Rough figures, taken from calculations and perturbed at random

| formula | space group | system | method | remark | result |
|---|---|---|---|---|---|
| wurtzite AlN | P63mc | Zr on Al's site | approximate DFT-HSE06 | - | transition level ε(0/1-) measured from the VBM 4.99 eV |
| α-Al2O3 | R-3c | Hf on Al's site next to N on O's site | approximate DFT-HSE06 | Hf_Al–N_O(+4) may not be converged | transition level ε(4+/2+) measured from the VBM 1.05 eV |
| alpha-quartz silica | P3_221, no. 154 | fluorine atom occupying an oxygen lattice site adjacent to a fluorine atom occupying an oxygen lattice site | approximate DFT-HSE06 | - | transition level ε(0/2-) measured from the VBM 6.37 eV |
| monoclinic zirconia | - | germanium atom occupying a zirconium lattice site adjacent to a niobium atom occupying a zirconium lattice site | approximate DFT-HSE06 | - | transition level ε(1-/2-) measured from the VBM 4.29 eV |
| rock-salt magnesium oxide | - | fluorine atom occupying an oxygen lattice site adjacent to a scandium atom occupying a magnesium lattice site | approximate DFT-HSE06 | at or just beyond a band edge in HSE06 | transition level ε(0/1-) measured from the VBM 7.24 eV |
| orthorhombic hafnium oxide | Pca2_1, no. 29 | magnesium atom occupying a hafnium lattice site adjacent to a strontium atom occupying a hafnium lattice site | approximate DFT-HSE06 | the host may rearrange around Mg_Hf–Sr_Hf(-2) | transition level ε(2-/4-) measured from the VBM 2.13 eV |